Estimated by a model fitted to DFT

1. TaN(10-11) (P-6m2)/ThN(110) interface: surrogate r²SCAN+rVV10 work of interfacial separation 2.6 J m-2
2. Ag2O3(010)/RbLaO2(10-14) interface: surrogate r²SCAN+rVV10 work of interfacial separation 1.66 J m-2
3. ZrSe3(001)/LaN(100) interface: surrogate r²SCAN+rVV10 work of interfacial separation 0.87 J m-2
4. BaAl2O4(0001)/La2Si2O7(001) interface: surrogate r²SCAN+rVV10 work of interfacial separation 2.1 J m-2
5. PtSn(10-10)/TaSi2(0001) interface: surrogate r²SCAN+rVV10 work of interfacial separation 2.07 J m-2
6. Ta5Si3(211)/Cu(100) interface: surrogate r²SCAN+rVV10 work of interfacial separation 3.67 J m-2
7. IrGe(001)/tetragonal PbTiO3(100) interface: surrogate r²SCAN+rVV10 (remark: this method failed a lab check: work of separation) work of interfacial separation 1.09 J m-2
8. CuZn(110)–Bi2O3(010) (bismite structure) interface: surrogate r²SCAN+rVV10 (remark: this method failed a lab check: a work of adhesion's change between two substrates) work of separation (WoS) 0.63 J m-2